Rough figures, taken from calculations and perturbed at random

| Compound | Space group | System | Method | Remark | Result |
|---|---|---|---|---|---|
| AlN (aluminium nitride) | - | Si-for-Al substitution adjacent to a Hf-for-Al substitution | approximate HSE06 | - | pairing energy (positive = bound) for (Hf(Al)–Si(Al))⁻¹ from Hf(Al)⁻¹ + Si(Al)⁺¹ + e⁻ 1.05 eV |
| 4H-SiC | P63mc | B on Si's site next to a vacancy of Si | approximate HSE06 | B_Si–v_Si(0) can rearrange into a lower defect; B_Si–v_Si can rearrange into a lower defect | (0/-1) CTL above the VBM 1.26 eV |
| HfZrO₄ (hafnium zirconate) | Pc | N-for-O substitution adjacent to a La-for-Hf substitution, compositionally ordered alloy | approximate HSE06 | - | (0/-2) CTL below the CBM 3.66 eV |
| NiSi | Pnma | B migration by the vacancy mechanism, orthorhombic, on Si's site, paired with a vacancy of Si | approximate r²SCAN | - | migration energy along [0 1 0] 0.92 eV |